{"compound": "trigonal HfS2 (0001) deposited on tetragonal AgIn5Se8 (001)", "method": "ML-r2SCAN+rVV10 with HSE06 band edges", "valence-band offset (HfS2 minus AgIn5Se8) [eV]": -0.90}
{"compound": "AlAg9S6", "space_group": "P1, triclinic", "method": "ML-DFT-r2SCAN", "remark": "without LO-TO splitting", "highest Γ-point phonon frequency [1/cm]": 415}
{"compound": "AlGaAs (Al fraction 0.25)/Al0.625Ga0.375As0.75Sb0.25 heterojunction, coherently strained to (001)-oriented GaAs", "method": "ML-HSE06 with spin–orbit coupling", "remark": "this method failed a lab check", "conduction-band offset (Al0.625Ga0.375As0.75Sb0.25 minus Al0.25Ga0.75As) [eV]": 0.04}
{"compound": "single-layer MoSSe (Se side down) in contact with RhTe2", "method": "ML-r2SCAN+rVV10", "work of adhesion W_adh for rigid separation [J/m2]": 0.32}
{"compound": "EuBO3", "space_group": "P-1", "system": "O vacancy", "method": "ML-r2SCAN with HSE06 band edges", "remark": "further charges may be stable", "E(+/0) - E_VBM [eV]": 2.65}
{"compound": "Pt/O-terminated diamond (111) Schottky junction", "method": "ML-DFT-r2SCAN", "specific interfacial energy [J/m2]": -0.22}
{"compound": "TiSc3N", "space_group": "R3m, rhombohedral", "method": "ML-DFT-r2SCAN", "formation energy [eV/atom]": -0.81}
{"compound": "SiB2CS2", "space_group": "P3m1", "method": "ML-r2SCAN+rVV10", "elastic shear modulus [GPa]": 56}